Machine-learning estimates, not calculations

- hexagonal La2O3 in P-3m1, Fe on La's site next to Hf on La's site: surrogate DFT-HSE06 (remark: shallow levels aren't counted) transition level above valence band (0/-2) 4.6 eV
- alpha-Al$_2$O$_3$, complex of Cu in an interstitial position and an Al vacancy: ML-predicted DFT-HSE06 binding energy (positive if they attract) (Fermi level at mid-gap) 2.83 eV
- wurtzite ZnO in No. 186, complex of substitutional Sn on the Zn site and substitutional Sb on the Zn site: surrogate DFT-HSE06 (remark: shallow levels aren't counted) transition level above valence band (+5/+3) 0.84 eV
- Si$_2$N$_2$O in No. 36, complex of a N vacancy and substitutional In on the Si site: surrogate DFT-HSE06 (remark: shallow levels aren't counted) transition level above valence band (-1/-2) 4.73 eV